Machine-learning estimates, not calculations

- zinc-blende gallium phosphide, yttrium–niobium complex (Y_Ga–Nb_Ga): estimated HSE06 (remark: shallow levels aren't counted) trap level Et − Ev (0/−) 2.11 eV
- wurtzite gallium nitride, tungsten–cadmium complex (W_Ga–Cd_Ga): surrogate HSE06 (remark: shallow levels aren't counted) trap level Et − Ev (+/0) 2.36 eV
- diamond cubic silicon, iron–sulfur complex (Fe_i–S_Si): estimated HSE06 (remark: shallow levels aren't counted) trap level Et − Ev (+/0) 0.68 eV
- zinc-blende Si0.5Ge0.5, nickel–hydrogen complex (Ni_i–H_i), compositionally ordered alloy: surrogate HSE06 (remark: shallow levels aren't counted) trap level Et − Ev (+/0) 0.43 eV
- monoclinic zirconium dioxide (P21/c, No. 14), fluorine–barium complex (F_O–Ba_Zr): ML-HSE06 (remark: shallow levels aren't counted) trap level Et − Ev (+/−) 1.44 eV
- 2H-aluminum nitride, titanium–antimony complex (Ti_Al–Sb_Al): ML-HSE06 (remark: shallow levels aren't counted) trap level Et − Ev (0/−) 4.83 eV
- α-aluminum oxide (R-3c, No. 167), tellurium–carbon complex (Te_O–C_Al): ML-HSE06 (remark: shallow levels aren't counted) trap level Et − Ev (3+/+) 1.55 eV
- zinc-blende GaAs, bromine at the arsenic position neighboring an arsenic-site vacancy: estimated HSE06 (remark: shallow levels aren't counted) trap level Et − Ev (3+/+) 0.19 eV
- quartz-type germania, zinc–gallium complex (Zn_Ge–Ga_O): ML-estimated HSE06 (remark: shallow levels aren't counted) trap level Et − Ev (4+/3+) 0.36 eV
- bixbyite indium(III) oxide, hydrogen–tellurium complex (H_i–Te_O): ML-predicted HSE06 (remark: shallow levels aren't counted) trap level Et − Ev (7+/5+) 0.31 eV
- cuprite copper(I) oxide, defect pair of the vanadium interstitial and the lithium interstitial: ML-estimated HSE06 (remark: shallow levels aren't counted) trap level Et − Ev (+/0) 1.28 eV
- monoclinic HfO2 (P21/c), Ba on Hf's site next to I on O's site: ML-HSE06 (remark: shallow levels aren't counted) trap level Et − Ev (+/−) 1.93 eV
- hafnium silicate (I41/amd, No. 141), vacancy–beryllium complex (V_Hf–Be_Hf): estimated HSE06 (remark: shallow levels aren't counted) trap level Et − Ev (4−/6−) 2.95 eV
- rutile tin dioxide, nickel–boron complex (Ni_i–B_Sn): ML-HSE06 (remark: shallow levels aren't counted) trap level Et − Ev (2+/+) 0.57 eV
- α-quartz silica (P3221, No. 154), lithium–arsenic complex (Li_i–As_Si): ML-predicted HSE06 (remark: shallow levels aren't counted) trap level Et − Ev (+/0) 2.85 eV
- hexagonal lanthana, lithium–sodium complex (Li_i–Na_La): ML-estimated HSE06 (remark: shallow levels aren't counted) trap level Et − Ev (+/−) 0.99 eV